monoclinic BaMnZnP2(113) in P2/m, monoclinic | ML-DFT (r2SCAN) | ionization potential 3.46 eV
RbLuSe2 (0001) with a NdSe (100) overlayer | ML-r2SCAN+rVV10 with HSE06 band edges (remark: this method failed a lab check; 4f levels left out) | n-SBH 2.59 eV
triclinic AgMg3GaS5 in P1, triclinic, strontium on the silver site (Sr_Ag) | ML-hybrid DFT (HSE06) (remark: further charges may be stable) | (0/+) level relative to the valence band maximum 3.29 eV
tetragonal Sr4Ge2O in I4/mmm, tetragonal | ML-DFT (r2SCAN) | orientation-averaged linear expansion coefficient α(300 K) 16.6 ppm/°C
Ba/α-Ga2O3 (11-20) stack | ML-DFT (r2SCAN) | interfacial energy per unit area (γ_int) -4.11 J m⁻²
orthorhombic ordered SnSe0.75S0.25 in Pmn21, orthorhombic | ML-r2SCAN+rVV10 | hole eff. mass 0.267 mₑ
cubic Bi2Te3 in I432, cubic, antisite tellurium on the bismuth sublattice (Te_Bi), optimal growth conditions for forming the defect | ML-r2SCAN+rVV10 with HSE06 band edges (remark: further charges may be stable) | midgap formation energy 0.58 eV
Bi2O2(TeO4) in C2/c, (100) surface, from the bulk band edges | ML-hybrid DFT (HSE06) | ionization potential 6.34 eV
tetragonal CsRu2Al2 in I4/mmm, tetragonal | ML-DFT (r2SCAN) | electron-phonon resistivity at 300 K 36.7 μΩ cm
rhombohedral Sr3Ca3Np2N6O6 in R-3, rhombohedral, single Np ↔ Ca site swap, charge: 0 | ML-DFT (r2SCAN) | formation energy of a close antisite pair 1.79 eV
I4/mcm KN3(100) on P2/c GdTaO4(010) | ML-r2SCAN+rVV10 with HSE06 band edges (remark: 4f levels left out) | valence band step from GdTaO4 to KN3 1.13 eV
MgTe2 (100)/La2O2S (0001) junction, lattice match 2 | ML-r2SCAN+rVV10 (remark: this method failed a lab check) | work of separation per unit area 0.48 J m⁻²
Li5Y5Ga2 in C2/m, (001) surface | ML-DFT (r2SCAN) | work function φ 3.04 eV
hexagonal Ru in P63/mmc, hexagonal, isolated Al impurity | ML-DFT (r2SCAN) | E_sol relative to the pure solute element -0.64 eV
tetragonal HoMn4Al8 in I4/mmm, tetragonal | ML-DFT (r2SCAN) | free-carrier plasma frequency 2.70 eV
BiTiS3 bilayer | ML-r2SCAN+rVV10 (remark: this method failed a lab check) | separation energy per unit area 0.336 J m⁻²
Cmc21 Ca3Ti2O7(100) on Fd-3m Si(110) | ML-r2SCAN+rVV10 (remark: this method failed a lab check) | work of separation per unit area 1.40 J m⁻²
rhombohedral Li9N2Br3 in R-3c, rhombohedral | ML-DFT (r2SCAN) (remark: without LO-TO splitting) | highest-frequency Γ mode without LO–TO splitting 659 1/cm
C12H16O4 in P-1 | ML-DFT (r2SCAN) (remark: without LO-TO splitting) | highest-frequency Γ mode without LO–TO splitting 3202 1/cm
Sr solute in Ni at 650 K | ML-DFT (r2SCAN) | free energy of grain boundary segregation -2.18 eV
triclinic La4FeIn3O12 in P-1, triclinic | ML-DFT (r2SCAN) | compression modulus 161 GPa
WSi2N4 monolayer/ZrN (100) interface | ML-r2SCAN+rVV10 with HSE06 band edges (remark: this method failed a lab check) | n-SBH -0.05 eV
tetragonal SrHf2AlGe2Ir2 in P4/nmm, tetragonal | ML-DFT (r2SCAN) | electron-phonon resistivity at 300 K 42.2 μΩ cm
hexagonal Y5Zr3(0001) in P63/mcm, hexagonal | ML-DFT (r2SCAN) | work function φ 3.04 eV